A fitted model's guesses for materials that may not exist:

Within ML-r2SCAN+U and HSE06, Na2Co(SeO4)2·2H2O [P-1] is found to have an ε_inf of 2.66.
Within ML-r²SCAN, the Ti3C(10-11) surface [P63/mmc] is found to have a surface energy γ of 2.25 J/m².
Within ML-r²SCAN, LuHf on amorphous SiO2 (remark: a learned potential made the glass; this method failed a lab check) is found to have a gate electrode EWF of 3.33 eV.
Within ML-r²SCAN, Be solute in Ir at 800 K is found to have a ΔG_seg at grain boundaries of -0.66 eV.